Compound, Method, Remark, Result
Zn₀.₂₅Cd₀.₇₅S₀.₅Se₀.₅/In₀.₁₂₅Al₀.₈₇₅As₀.₆₂₅Sb₀.₃₇₅ on GaAs(110), ML-HSE06 + SOC, this method failed a lab check, E_v(Zn₀.₂₅Cd₀.₇₅S₀.₅Se₀.₅) - E_v(In₀.₁₂₅Al₀.₈₇₅As₀.₆₂₅Sb₀.₃₇₅) -1.33 eV
HgCdS (Hg fraction 0.0625)/AlAsSb (Sb fraction 0.75) on In₀.₈₁₂₅Al₀.₁₈₇₅As(001), ML-HSE06 + SOC, this method failed a lab check, E_v(Hg₀.₀₆₂₅Cd₀.₉₃₇₅S) - E_v(AlAs₀.₂₅Sb₀.₇₅) -1.45 eV